{"compound": "Zn2Ge3O8", "space_group": "P4_332", "system": "neutral oxygen vacancy, at the O-rich extreme", "method": "ML-r2SCAN meta-GGA", "ΔEf [eV]": 4.7}
{"compound": "Cs2Pd2Sr", "space_group": "Fddd", "system": "neutral strontium vacancy, at the Sr-rich extreme", "method": "ML-r2SCAN meta-GGA", "ΔEf [eV]": 2.1}
{"compound": "hafnium dodecaboride", "space_group": "Fm-3m", "system": "neutral boron vacancy, at the B-rich extreme", "method": "ML-r2SCAN meta-GGA", "ΔEf [eV]": 2.7}
{"compound": "Fe3Si", "space_group": "Fm-3m", "system": "neutral Fe vacancy, Fe-rich", "method": "ML-r2SCAN meta-GGA", "ΔEf [eV]": 0.5}
{"compound": "TiAs11O18", "space_group": "P1", "system": "neutral O vacancy, O-rich", "method": "ML-r2SCAN meta-GGA", "ΔEf [eV]": 2.6}
{"compound": "MnTlTe2", "space_group": "I-4m2", "system": "neutral manganese vacancy, at the Mn-rich extreme", "method": "ML-r²SCAN+rVV10", "ΔEf [eV]": 1.8}
{"compound": "LaRhAl11", "space_group": "C2/m", "system": "neutral Al vacancy, Al-rich", "method": "ML-r2SCAN meta-GGA", "ΔEf [eV]": 0.4}
{"compound": "Zr2Ra3O7", "space_group": "I4/mmm", "system": "neutral oxygen vacancy, at the O-rich extreme", "method": "ML-r2SCAN meta-GGA", "ΔEf [eV]": 6.6}
{"compound": "Sc2O2Se", "space_group": "I4/mmm", "system": "neutral oxygen vacancy, at the O-rich extreme", "method": "ML-r2SCAN meta-GGA", "ΔEf [eV]": 6.2}
{"compound": "ZnFeTi", "space_group": "Pnma", "system": "neutral iron vacancy, at the Fe-rich extreme", "method": "ML-r2SCAN meta-GGA", "ΔEf [eV]": 1.5}
{"compound": "ScW3C3", "space_group": "Pm-3m", "system": "neutral Sc vacancy, Sc-rich", "method": "ML-r2SCAN meta-GGA", "ΔEf [eV]": 4.2}
{"compound": "HfMn3C4", "space_group": "Pm-3m", "system": "neutral C vacancy, C-rich", "method": "ML-r2SCAN meta-GGA", "ΔEf [eV]": -0.3}
{"compound": "Co4B3", "space_group": "C2/c", "system": "neutral boron vacancy, at the B-rich extreme", "method": "ML-r2SCAN meta-GGA", "ΔEf [eV]": 0.9}
{"compound": "CuEr2RbS4", "space_group": "Cmcm", "system": "neutral sulfur vacancy, at the S-rich extreme", "method": "ML-r²SCAN+rVV10", "ΔEf [eV]": 4.2}
{"compound": "gallium(II) sulfide", "space_group": "P6_3mc", "system": "neutral sulfur vacancy, at the S-rich extreme", "method": "ML-r²SCAN+D4", "ΔEf [eV]": 3.2}
{"compound": "KTeTi4Si8O24", "space_group": "C2/m", "system": "neutral oxygen vacancy, at the O-rich extreme", "method": "ML-r2SCAN meta-GGA", "ΔEf [eV]": 4.5}